Estimates, from a fitted model

# ML-estimated phonon thermal conductivity [W/(m K)]; ML-estimated bulk modulus [GPa]; ML-estimated shear modulus [GPa]
SrNiSb is 3.54 58 27.7
SrMgZnP₂ is 3.67 61 41.8
MgCuSi is 4.32 94 50
Cu0.01Bi2Te2Se0.2S0.8 is 0.66 38.3 18.5
Bi₂RuSe is 1.57 73 25.3
RuGe₀.₁₅Sb₂Te₀.₈₅ is 1.29 81 42.0
Eu₉Gd₂Mn₃Zn₇ is 1.54 29.6 17.0
Ba2LaCu3O6 is 3.31 91 48.9
MnBi2Te [Im-3] is 1.03 36.6 15.6
Mg₂Re₆S₁₁ is 6.8 80 38.6
Sb₂PdSe [Im-3] is 1.47 74 26.4
Cr0.5Fe0.5B2 is 39.9 215 165
Na₂Hg₃(SiSe₄)₂ is 0.419 27.3 11.5
KSe is 0.75 18.3 8.7
Mn₀.₁₆₆Cu₁.₁₈Zn₀.₆₆₄As₀.₉₉ is 1.38 84 30.7
Mg₂GaTe₄Ag is 1.77 40.3 14.7
Pr₀.₉Fe₄P₀.₂₄Sb₁₁.₇₆ is 1.28 91 58
SrFe₂As₂Nd₀.₀₀₃Sn₀.₀₁₂ is 3.70 64 33.5
AgHgS2 is 0.63 37.0 11.8
TiNiN [F-43m] is 14.7 231 111
BaCu₁.₈Ag₀.₂Te₂ is 0.57 46.4 20.2
Cu₀.₅Ag₀.₅AlSe₂ is 1.37 66 22.4
HoI is 3.12 35.7 19.1
LiMgV is 9.9 42.6 23.3
GaSb₂Te is 2.45 44.5 23.6
Mg₂Cr is 5.7 54 32.1
Ca₂ZnSb₂ is 1.38 43.0 24.6
CaCd2N2 is 5.3 106 59
BaSb₆Ir is 1.26 54 29.5
ZrBiRh is 9.5 129 58
Zn₄Cu₇P is 1.64 116 45.9
BaNiSn is 1.69 43.9 19.7